{"formula": "melt-quenched amorphous BaGeSbSe (atomic ratio Ba:Ge:Sb:Se = 21:17:38:24)", "xc": "ML-r2SCAN+rVV10", "remark": "a learned potential made the glass", "gravimetric density [g/cc]": 5.45}
{"formula": "In0.5Al0.0625Ga0.4375As/In0.125Al0.25Ga0.625P (substrate: AlP(001))", "xc": "ML-HSE06+SOC", "remark": "this method failed a lab check", "valence band offset (In0.5Al0.0625Ga0.4375As relative to In0.125Al0.25Ga0.625P) [eV]": 0.93}
{"formula": "Cr2AlC(0001) on YAg(100), fit 3", "xc": "ML-r2SCAN+rVV10", "remark": "this method failed a lab check", "work of separation per unit area [J m-2]": 3.43}
{"formula": "thorium disulfide", "sg": "P-3m1, trigonal", "xc": "ML-r2SCAN+U+rVV10", "B_0 [GPa]": 29.9}
{"formula": "Pd3Sn on ZnS(110)", "xc": "ML-DFT (r2SCAN)", "energy per unit interface area [J m-2]": 1.19}
{"formula": "bilayer WFeBi5", "xc": "ML-r2SCAN+rVV10", "remark": "this method failed a lab check", "separation energy per unit area [J m-2]": 0.387}
{"formula": "La2Ga4Fe8Ni5Pt", "sg": "P-3m1", "xc": "ML-DFT (r2SCAN)", "intraband plasma frequency [eV]": 3.26}
{"formula": "amorphous Hf76Si16Mg8 oxide", "xc": "ML-DFT (r2SCAN)", "remark": "a learned potential made the glass", "ε(0)": 15.6}
{"formula": "CdPO2F", "sg": "P21/m", "xc": "ML-DFT (r2SCAN)", "electron effective mass m* [m_0]": 0.80}
{"formula": "Al2BiSb", "sg": "C2/c, monoclinic", "case": "Co_Al center", "xc": "an ML model of the study of a defect (r2SCAN+rVV10, against HSE06's band edges)", "remark": "further charges may be stable", "E_form (mid-gap Fermi level, growth conditions favoring the defect) [eV]": 2.38}
{"formula": "amorphous Ge0.9Al0.1O1.95 on top of GaN", "xc": "ML-r2SCAN with hybrid band edges", "remark": "a learned potential made the glass; this method failed a lab check", "conduction-edge offset (barrier for electrons) [eV]": 1.10}
{"formula": "hexagonal NbN(10-10) on AgScO2(01-12)", "xc": "ML-r2SCAN+rVV10", "remark": "this method failed a lab check", "work of separation per unit area [J m-2]": 1.22}
{"formula": "melt-quenched amorphous GeSbTeS (atomic ratio Ge:Sb:Te:S = 7:6:30:57)", "xc": "ML-r2SCAN+rVV10", "remark": "a learned potential made the glass", "E_form [eV per atom]": 0.01}
{"formula": "CaNi7O12", "sg": "Im-3, cubic", "xc": "ML-r2SCAN, quasi-harmonic to first order", "mean linear thermal expansion coefficient at room temperature from r2SCAN [10⁻⁶/K]": 8.5}
{"formula": "ML WSi2N4/Os(10-10)", "xc": "ML-r2SCAN+rVV10", "unrelaxed separation energy per unit area [J m-2]": 0.55}
{"formula": "amorphous Zn59Si17W24", "xc": "ML-DFT (r2SCAN)", "remark": "a learned potential made the glass; the modulus is about 15% above a fully relaxed glass's", "Young modulus [GPa]": 122}
{"formula": "SrGaSn5", "sg": "R-3m, rhombohedral", "case": "(10-14) facet", "xc": "ML-RPBE", "H adsorption energy (RPBE) [eV]": 0.24}
{"formula": "ordered ZnSnSb1.5As0.5", "sg": "C2, monoclinic", "case": "Te_Sb center", "xc": "an ML model of the study of a defect (r2SCAN+rVV10, against HSE06's band edges)", "remark": "further charges may be stable", "E_form (mid-gap Fermi level, growth conditions favoring the defect) [eV]": 0.68}
{"formula": "Ta(110) on VC(110) (rock salt structure)", "xc": "ML-r2SCAN+rVV10", "remark": "this method failed a lab check", "interface separation energy [J m-2]": 5.74}
{"formula": "Se-doped Al at 650 K", "xc": "ML-DFT (r2SCAN)", "Gibbs free energy of grain boundary segregation [eV]": -0.89}
{"formula": "Li2SiTeO6", "sg": "R3", "case": "at 300 K", "xc": "ML-DFT (r2SCAN)", "isotopically pure lattice thermal conductivity [W/mK]": 12.4}
{"formula": "amorphous Ta43Al39Sr9Ti9 oxide", "xc": "an ML model of a learned potential", "specific mass [g/cc]": 5.37}
{"formula": "europium(II) sulfate", "sg": "Pnma, orthorhombic", "case": "(100) facet", "xc": "ML-DFT (r2SCAN)", "E_vac − E_VBM [eV]": 3.08}
{"formula": "β-Ga2O3/β-Al0.75In0.5Ga0.75O3 (substrate: β-Al0.25Ga1.75O3(010))", "xc": "an ML model of a dielectric-dependent hybrid+SOC", "remark": "this method failed a lab check", "conduction band offset (β-Al0.75In0.5Ga0.75O3 relative to β-Ga2O3) [eV]": -0.08}
{"formula": "Ta4CoC2", "sg": "Cmcm, orthorhombic", "case": "(130) facet", "xc": "ML-r2SCAN+rVV10", "E_surf [J m-2]": 2.77}
{"formula": "Imma Zn2SnO4(100) [spinel (110)] on P4/nmm Bi2OS2(001)", "xc": "ML-r2SCAN+rVV10 with HSE06 band edges", "valence band offset (Zn2SnO4 relative to Bi2OS2) [eV]": -1.54}
{"formula": "ZrVRu2SbTe", "sg": "P-4m2, tetragonal", "xc": "ML-DFT (r2SCAN)", "ion-clamped dielectric constant (r²SCAN)": 21.2}
{"formula": "YHf8Al3", "sg": "P4/mmm, tetragonal", "xc": "ML-DFT (r2SCAN)", "B_0 [GPa]": 101}
{"formula": "Cs3CuS2", "sg": "R-3c, rhombohedral", "xc": "ML-hybrid DFT (HSE06)", "predicted energy band gap [eV]": 2.99}
{"formula": "Bi3Se4(0001) on Ru7B3(11-20)", "xc": "ML-r2SCAN+rVV10", "remark": "this method failed a lab check", "work of separation per unit area [J m-2]": 2.62}
{"formula": "TiAl(101)/Ba2ZnSb2(010) interface", "xc": "ML-r2SCAN+rVV10 with HSE06 band edges", "remark": "this method failed a lab check", "n-type Schottky barrier height [eV]": 0.11}
{"formula": "ZrBa", "sg": "Cmcm, orthorhombic", "case": "(111) facet", "xc": "ML-DFT (r2SCAN)", "E_surf [J m-2]": 0.48}